Calculated results with some random noise added

When lutetium at the hafnium position next to nitrogen at the oxygen position in monoclinic hafnium(IV) oxide (space group P21/c) is calculated with approximate DFT-HSE06 (remark: the host may rearrange around Lu_Hf–N_O(+1)), the binding energy of the complex for Lu(Hf)′ + N(O)^{••} → (Lu(Hf)–N(O))^{•} (energy released on pairing) is 0.61 eV.

When C on Ga's site next to a vacancy of Ga in wurtzite GaN (space group P63mc) is calculated with approximate DFT-HSE06, the binding energy of the complex for C(Ga)^{•} + V(Ga)′′′ → (C(Ga)–V(Ga))′′ (energy released on pairing) is 2.24 eV.

When sulfur at the carbon position next to vanadium at the silicon position in 4H-carborundum is calculated with approximate DFT-HSE06, the binding energy of the complex for S(C)^{••} + vanadium(Si)′ → (S(C)–vanadium(Si))^{•} (energy released on pairing) is 1.79 eV.